Machine-learning estimates for possibly hypothetical materials (not calculations)

| Compound | Symmetry | Case | Theory | Remark | Result |
|---|---|---|---|---|---|
| amorphous aluminum-carbon-hydrogen (12 at.% Al, 86 at.% C and 2 at.% H, ρ = 1.936 g/cm³) | - | - | ML-r²SCAN+rVV10 | a learned potential made the glass; the potential biases the coordination | mean coordination 3.2 |
| GdZrO₄ | P-1, triclinic | - | ML-r²SCAN | - | universal anisotropy index 0.83 |
| Zr12Fe3As25Rh3 | Cm | - | ML-r²SCAN | - | spin polarisation of current 0 % |
| Ca₂PoO₅ | C2/c, monoclinic | - | ML-r²SCAN shifted to the HSE06 gap | - | onset of direct absorption at 10 per μm 3.54 eV |
| InVAlO₆ | P4₂nm, tetragonal | - | ML-r²SCAN | - | density 5.05 g/cm³ |
| CaYNiSe3 | C2/m | - | ML-r²SCAN | - | Young's modulus 77 GPa |
| Ba₃Sr₃Sb₂P₂ | P6₃/mmc, hexagonal | - | ML-r²SCAN+rVV10 | - | estimated least direct gap slope with log volume 1.61 eV |
| Ba₃Sr₂(AlO₃)₃Cl | C222₁, orthorhombic | - | ML-r²SCAN | - | highest polar longitudinal frequency 894 cm-1 |
| Au5ZnSi | P4/mmm | - | ML-r²SCAN | - | elastic constant (C66) 23.8 GPa |
| Gd₄Ga₂Te₉ | I4/m, tetragonal | - | ML-r²SCAN shifted to the HSE06 gap | - | Abbe number 6.7 |
| Mg₇Be₉ZnHgS₁₈ | Cm, monoclinic | - | ML-r²SCAN shifted to the HSE06 gap | - | efficiency of an ideal solar cell 0.5 μm thick by direct absorption 0.0 % |
| cadmium dibromide | R-3m, rhombohedral | temp. 300 K | ML-r²SCAN+U+rVV10 | - | lattice thermal diffusivity 1.33 mm²/s |
| Cd4Fe4NiSn3F28 | Pc | - | ML-r²SCAN+U | - | Young's modulus 55 GPa |
| amorphous Hf56Ca33P11 oxide | - | - | ML-r²SCAN with HSE06's shift | a learned potential made the glass; this method failed a lab check | refractive index at 633 nm 1.906 |
| SrZn₁₀Sn | Pmmm, orthorhombic | - | ML-r²SCAN | - | rms Fermi velocity 8.6 ×10⁵ m/s |
| AuAlGa₄ | C2/m, monoclinic | - | ML-r²SCAN | - | reflectance (633 nm) 79.4 % |
| Na3Mg2WO6 | Cm | at 300 K | ML-r²SCAN+U | - | median lifetime (heat carriers) 7.1 ps |
| La₄Ti₄NbGaAs₆Rh₄ | P-42m, tetragonal | - | ML-r²SCAN | - | reflectance (450 nm) 45.9 % |
| SrAlPaO₅ | C2/c, monoclinic | - | ML-r²SCAN | - | distance to the next conduction band 0.05 eV |
| Nb₂CuPd | Cmmm, orthorhombic | - | ML-r²SCAN | - | formation energy with spin-orbit coupling -0.15 eV/atom |
| Sr₂Au₃InGe₄ | P-4m2, tetragonal | - | ML-r²SCAN | - | interband ε2 (0.5 eV) 59 |
| Lu₃MnGa₃Te₇SeS₂ | Pna2₁, orthorhombic | - | ML-r²SCAN shifted to the HSE06 gap | - | refractive index at 589 nm 3.32 |
| Cs₆ScAl₇Au₈ | P-4m2, tetragonal | - | ML-r²SCAN | - | sunlight absorbed by an opaque piece 48.0 % |
| Hg3Al2Se6 | R3 | - | ML-r²SCAN | - | vibrational free energy (100 K) 18.0 meV/atom |